Estimates, from a fitted model

# ML-estimated static relative permittivity; ML-estimated formation enthalpy [eV/atom]; ML-estimated average volume per atom [Å³/atom]; ML-estimated Debye temperature [K]; ML-estimated Young's modulus [gigapascals]
GeBr0.06Cl3.94 3.69, -1.1, 30.4, 143, 10.9
ClO4Sn2V 18.2, -1.9, 15.97, 290, 71
F2Si 6.7, -2.7, 16.94, 247, 20.8
CsTaO3 127, -2.9, 17.42, 264, 102
O3TbYb (Pnma, no. 62) 21.3, -3.8, 13.51, 400, 195
Rb4BaTe3O12 10.5, -1.8, 17.24, 287, 65
Er2NiO4 18.0, -3.1, 11.90, 378, 190
Nd0.7Sr0.3N 46.0, -1.4, 17.50, 362, 156
Eu2FeS6V 20.4, -1.5, 20.0, 279, 75
Al5GaNa2O10 (P21/c, no. 14) 7.1, -3.0, 12.26, 557, 112
Cs2O7Sb2Sr 11.8, -2.1, 17.17, 317, 92
Y3OF7 10.1, -4.4, 12.86, 435, 142
YbLaTe3 19.9, -1.6, 32.7, 172, 57
ClCuHK3O5P (Pnma, no. 62) 6.0, -2.0, 15.92, 304, 42.1
Fe8Mg3O16Ti 16.9, -2.2, 10.62, 597, 184
CrHo2O4Si 13.2, -3.1, 12.93, 406, 183
InS10Sc3Sr4 15.4, -2.1, 23.3, 306, 79
Ba3CuS9Ta2 20.1, -1.7, 24.0, 240, 63
Co0.15Mn0.85Cr2O4 10.5, -2.3, 10.66, 558, 184
La7GdS12 20.0, -2.5, 24.6, 289, 85
GeMg6O27PbTi9 46.2, -3.1, 11.01, 587, 206
Sr3(AsO4)2 14.5, -2.6, 13.89, 388, 104
CdH2 13.5, 0.17, 12.43, 243, 37.7
AsGaNa9P3 11.4, -0.56, 24.2, 315, 38.9
SrH5C3SO6 5.8, -1.2, 10.75, 327, 35.5
NaGaSi1.5Ge0.5O6 9.1, -2.6, 10.78, 612, 166
CaEr4Ni3O12 22.6, -2.8, 11.01, 451, 208
BiI2 14.6, -0.35, 41.8, 106, 18.9
Ca3F12NaP 7.3, -3.7, 13.18, 374, 53
As2O8SnSr 9.1, -2.0, 14.20, 367, 90
La0.4Nd0.6YbO3 24.4, -3.7, 14.46, 386, 174
AsMgNaO4 (Cmcm, no. 63) 7.4, -2.2, 11.94, 513, 116